Estimates for ideal, clean interfaces

crystal; functional; remark; ideal work of separation [J/m2]
I4/mcm Ir3Si(001) on Fd-3m Bi2Ru2O7(100); ML-r2SCAN+rVV10; -; 2.23
C2/m Ni3Sn4(20-1) on Pm-3m FeRh(100); ML-r2SCAN+rVV10; -; 3.52
Cu3Au(111) coating on NaCl(001); ML-r2SCAN+rVV10; this method failed a lab check: a work of adhesion's change between two substrates; 0.44
Fm-3m LaP(100) on P4/nmm CaHI(001); ML-r2SCAN+rVV10; -; 0.25
Fm-3m Pt(100) on P63/m Ba4Ta2O9(10-10); ML-r2SCAN+rVV10; this method failed a lab check: work of separation; 0.8
Cmcm FeAl6(001) on P-31m CdAs2O6(10-11); ML-r2SCAN+rVV10; this method failed a lab check: work of separation; 3.09
Pm-3m Ca3SnO(110) on P21/c LaVO4(010); ML-r2SCAN+rVV10; -; 1.09
P-3m1 Co2AlSi2(0001) on I4_1/amd ZrSiO4(100); ML-r2SCAN+rVV10; this method failed a lab check: work of separation; 0.8
P6_3/mmc NiSb(10-10) on Pm-3m TmMg(110); ML-r2SCAN+rVV10; -; 2.81
Cmcm TaB(010) on Fm-3m Pb(100); ML-r2SCAN+rVV10; -; 2.98
P6_3/mmc Zn(0001) on Pnma Ru4Si3(001); ML-r2SCAN+rVV10; -; 2.78
Fd-3m LuIr2(100) on P6/mmm ThIr5(10-10); ML-r2SCAN+rVV10; -; 4.02
P-42_1c Pd4Se(110) on I-42d AgInSe2(101); ML-r2SCAN+rVV10; this method failed a lab check: work of separation; 1.92
Pm-3m Pd3Sn(100) on Pmc2_1 InGaN2(010) [wurtzite (10-10)]; ML-r2SCAN+rVV10; this method failed a lab check: work of separation; 2.45
P-6m2 WC(10-10) on Fm-3m KCl(100); ML-r2SCAN+rVV10; this method failed a lab check: work of separation; 0.39
I4/mcm Zr2Si(101) on R-3m RbSmO2(10-14); ML-r2SCAN+rVV10; this method failed a lab check: work of separation; 1.33